Estimated by a model fitted to DFT

I41/a BaMoO4 (001) with a P-3m1 Li2CeP2 (10-11) overlayer; ML-estimated r²SCAN+rVV10; work of separation: 0.6 J m-2